# Neural-network predictions for possibly hypothetical materials (not calculations)

Formula  Space group  System  Functional  Result
magnesium manganese telluride (Mg3MnTe4)  I-42m  -  ML-r2SCAN, with HSE06's ε∞  static k value 7.5
platinum telluride (Pt2Te)  P63/mmc  (10-10) surface  ML-DFT-r2SCAN  surface energy γ 0.70 J/m²
strontium yttrium fluoride (Sr7Y6F31)  R3  (11-20) surface  ML-DFT-r2SCAN  IP 3.03 eV
Hf3NiRu2  P4/mmm  -  ML-DFT-r2SCAN  plasma energy ħω_p 4.01 eV